formula; space group; method; imaginary part of the relative permittivity at 633 nm
CoRu2Al3; P4/mmm; ML-r²SCAN; 9.8
Ag2Ni3Se8; C2/m; ML-r²SCAN; 17.2
Cs4Mn12Cl9F27; P4/mmm; ML-r²SCAN; 0.1
Sb3AsTe3; P63/m; ML-r²SCAN; 31.1
MnPdAs; Pnma; ML-r²SCAN; 17.1
CaMgSiGe2; I-4m2; ML-r²SCAN; 16.1
Cu2Rh4MnSi3; P-4m2; ML-r²SCAN; 20.4
SmNbFeCo; R3m; ML-r²SCAN; 26.9
Co2Rh5Ir2; P-1; ML-r²SCAN; 37.5
Au4In2Bi; C2/c; ML-r²SCAN; 21.3
ScRh5Zn4; P4/mmm; ML-r²SCAN; 14.5
TiRhMg; Cmcm; ML-r²SCAN; 20.7
La2ZrNi2; P4/mbm; ML-r²SCAN; 23.2
Zr2RhZn; P21/m; ML-r²SCAN; 20.8
Co2SbGe3; C2221; ML-r²SCAN; 24.6
ZnRu2Si2; I4/mmm; ML-r²SCAN; 13.6
Ag3Pd12Al; P4/mmm; ML-r²SCAN; 16.4
Sr2InSnBi; Pmmn; ML-r²SCAN+rVV10; 16.7
CoNi3Au7; Pm-3n; ML-r²SCAN; 18.4
V4YGeN2; I4mm; ML-r²SCAN; 20.3
MgRu2Ge3; Cmcm; ML-r²SCAN; 15.0
GdTaAl; P4/nmm; ML-r²SCAN; 19.1
Ca2CuHfSe5; Cmc21; ML-r²SCAN; 2.8
Ba2SrAg6As6; R3m; ML-r²SCAN; 7.8